Estimates for ideal, clean interfaces

crystal & functional & remark & work of separation [J/m²] \\
\hline
TaAs2 (10-1)/CdCl2 (0001) interface & ML-r2SCAN+rVV10 & this method failed a lab check: work of separation & 0.2 \\
ScAlN2 (010) [wurtzite (10-10)]/BaPbO3 (121) interface & ML-r2SCAN+rVV10 & - & 2.15 \\
ZrGe2 (010)/ZnAl2Se4 (100) interface & ML-r2SCAN+rVV10 & this method failed a lab check: work of separation & 1.01 \\
cubic GaN (100)/Cu2CdSiTe4 (001) interface & ML-r2SCAN+rVV10 & - & 1.77 \\
SiGe (110)/Ba3V2O8 (01-12) interface & ML-r2SCAN+rVV10 & - & 0.94 \\
MoN (10-10)/cubic CsPbBr3 (110) interface & ML-r2SCAN+rVV10 & this method failed a lab check: work of separation & 1.01 \\
LaScO3 (001)–AgMg (110) interface & ML-r2SCAN+rVV10 & this method failed a lab check: a work of adhesion's change between two substrates & 1.33 \\
MgPd (100)/TeO2 (101) interface & ML-r2SCAN+rVV10 & this method failed a lab check: work of separation & 2.33 \\